Surrogate-model predictions for possibly hypothetical materials

With ML-DFT-r2SCAN, we obtain for Ca3P2O8 (P-1) a hole density of states mass of 7.7 m_e.
Calculations on Sc4Sr3O9 (R-3m) with ML-DFT-r2SCAN yield a Debye temperature of 540 K.
Calculations on TaScP (Pnma) with ML-DFT-r2SCAN yield an elastic constant (C13) of 81 GPa.
Calculations on Al3AgY2 (Cm) with ML-DFT-r2SCAN yield a states at Fermi level of 0.482 per eV per atom.
Calculations on ScDy3S6 (P42/ncm) with ML-r²SCAN shifted to the HSE06 gap yield a direct absorption at 589 nm of 0.1 per μm.
Calculations on SnLa4N2S (P-6m2) with ML-DFT-r2SCAN yield a permittivity at 633 nm (ε2) of 7.8.
With ML-DFT-r2SCAN, we obtain for Al5MoHf2 (I4/mmm) an absorption of a small sphere in water (400 to 700 nm) of 13.0 μm²/μm³.
Calculations on Ta4Ca5O15 (P-3c1) with ML-DFT-r2SCAN yield a vibrational free energy (200 K) of 53.4 meV/atom.
With ML-r²SCAN+rVV10, we obtain for amorphous Ni43Al41Ta16 oxide (remark: a learned potential made the glass) a mean bond length of 1.934 Å.
Calculations on CuGaV4Pa4O20 (P-42m) with ML-r²SCAN+U yield a Poisson ratio of 0.340.
With ML-DFT-r2SCAN, we obtain for DyLaRhP (Amm2) an interband ε2 (1.25 eV) of 22.1.
With ML-DFT-r2SCAN, we obtain for InCo6La12 (Im-3) a cohesive energy with spin-orbit coupling of 4.08 eV/atom.
With ML-r²SCAN+rVV10, we obtain for a film of TaB2(10-11) [P6/mmm] on Cu(110) [Fm-3m], lattice match 3 a contact potential of -0.05 eV.
Calculations on HfMgCuGe2 (I-4m2) with ML-DFT-r2SCAN yield a rms Fermi velocity of 6.08 ×10⁵ m/s.
Calculations on Ga4Rh5Zr (P4/mmm) with ML-DFT-r2SCAN yield an interband ε2 (1.5 eV) of 22.1.
Calculations on Ti3Zn12SiO20 (P21) with ML-DFT-r2SCAN yield a Poisson ratio of 0.343.